Surrogate-model predictions

Calculations on Mo on Hf's site next to P on O's site in monoclinic HfO2 (P21/c) with ML-estimated HSE06 yield a binding energy (positive if they attract) (Fermi level at mid-gap) of 1.46 eV.